Source of all values: a machine-learned model estimating the named method's output, not calculations or measurements. Some random noise has been added.

The relaxed separation energy per unit area that ML-r²SCAN+rVV10 assigns to the NiAl(110)/Sc₂O₃(110) (bixbyite structure) stack with 2.9e14 S atoms per square centimetre between the layers (remark: this method failed a lab check: a work of adhesion's change between two substrates) is 0.7 J/m2.
Based on ML-r²SCAN, the relaxed work of adhesion for a layer of W(110) on a substrate of Nb₂O₅(111) (B-type pentoxide structure) with C at 1 monolayer coverage sandwiched between them (remark: not checked against measurements) is estimated at 0.2 J/m2.
If ML-r²SCAN is used for Y₂SiO₅(001) (X2 oxyorthosilicate structure) coated with Cr(110), with 9.0 N atoms per square nanometre at the boundary (remark: not checked against measurements), the resulting relaxed work of separation (cost per unit area of detaching the film, with the impurity on the more favourable face) is 0.67 J/m2.
The table lists the ML-r²SCAN+rVV10 relaxed work of adhesion for HfN(001) (rock salt structure) covered first with N impurities at 2.2e14 cm⁻² and then with NiAl(110) (remark: this method has passed no lab check, and failed one on pairs that react) as 3.15 J/m2.
Density functional theory with ML-r²SCAN+rVV10 puts the work of separation for Cu(111) on Al-terminated Nb₂AlC(0001) (211 MAX structure) with B at a coverage of 2/3 ML between them (remark: this method has passed no lab check, and failed one on pairs that react) at about 2.6 J/m2.
The short answer is that the ML-r²SCAN+rVV10 work of adhesion (energy per area to part the interface into relaxed surfaces, leaving the impurity where the energy is lower) for the Ca(001)/ReB₂(11-20) (rhenium diboride structure) stack with 12.5 atoms of F per square nanometre between the layers (remark: this method has passed no lab check, and failed one on pairs that react) is 2.7 J/m2.
ML-r²SCAN+rVV10 puts the relaxed work of adhesion for the Cr(110)/VN(110) (rock salt structure) interface with a sheet density of 4.2e14 Zr atoms per cm² (remark: this method has passed no lab check, and failed one on pairs that react) at 2.6 J/m2.
Result for Pd(111) in contact with TiN(001) (rock salt structure) across an interface containing S at an areal density of 4.5 nm^-2 (remark: this method has passed no lab check, and failed one on pairs that react), ML-r²SCAN+rVV10 level, film-substrate work of separation (including relaxation, with the impurity remaining on the surface where it is more stable): 1.5 J/m2.
The ML-r²SCAN+rVV10 prediction for the interfacial work of separation of Cr(110) deposited over Si at an areal density of 13.0 nm^-2 on WB(112) (α-MoB structure) (remark: this method has passed no lab check, and failed one on pairs that react) is 2.5 J/m2.
Modelling Pt₃Sn(111) deposited over 9.3e14 O atoms per square centimetre on TiC(001) (rock salt structure) (remark: not checked against measurements) with ML-r²SCAN, one finds that the relaxed adhesion energy (work per area to split the interface, minimized over which surface keeps the impurity) is about 0.1 J/m2.
[ML-r²SCAN+rVV10] The relaxed separation work for NiAl(110) bonded to Sc₂O₃(110) (bixbyite structure) with 5.9 atoms/nm² of F in between (remark: this method failed a lab check: a work of adhesion's change between two substrates) is 1.19 J/m2.
At the ML-r²SCAN level, the relaxed separation work (lower of the values for leaving the impurity on the film or on the substrate) for RuAl(110) on Al₂O₃(100) (β-gallia structure) with Mg at 2.0 atoms per nm² trapped beneath the film (remark: not checked against measurements) is 0.33 J/m2.
For the Bi(0001)/V-terminated V₂AlC(0001) (211 MAX structure) interface after the addition of P at 13.9 atoms per nm² (remark: this method has passed no lab check, and failed one on pairs that react), the ML-r²SCAN+rVV10 relaxed work of separation (cost per unit area of detaching the film, with the impurity on the more favourable face) is 0.24 J/m2.
The ML-r²SCAN result for the work of separation (relaxed, with the impurity staying on whichever surface gives the lower energy) of Co(0001) in contact with SrO-terminated SrTiO₃(001) (cubic perovskite structure) across an interface containing B at a dose of 6.6e14 cm^-2 (remark: not checked against measurements) is 2.7 J/m2.
Q: What is the ML-r²SCAN+rVV10 relaxed work of separation (impurity left on the energetically preferred surface) for Sb(0001) on KMgF₃(110) (cubic perovskite structure) with an amount of C equivalent to 1/2 ML trapped beneath the film (remark: this method failed a lab check: a work of adhesion's change between two substrates)? A: 0.4 J/m2.
Using ML-r²SCAN+rVV10, we find that the work of separation (relaxed separated slabs minus the joined interface, per unit area, with the impurity on its preferred side) for the Mo(110)/V-terminated SrVO₃(001) (cubic perovskite structure) junction incorporating 1.3e15 O atoms per square centimetre (remark: this method has passed no lab check, and failed one on pairs that react) is 0.9 J/m2.
Evaluating the relaxed film-substrate work of separation for CoSi₂(110) (fluorite structure) coated with Sb(0001), with an amount of C equivalent to 1.14 ML at the boundary (remark: this method has passed no lab check, and failed one on pairs that react) with ML-r²SCAN+rVV10 gives 0.5 J/m2.
With ML-r²SCAN+rVV10, the relaxed separation work (lower of the values for leaving the impurity on the film or on the substrate) for Tl(0001) on ZrO₂(-111) (baddeleyite structure) with 9.0 C atoms per square nanometre trapped beneath the film (remark: this method failed a lab check: a work of adhesion's change between two substrates) is 0.79 J/m2.
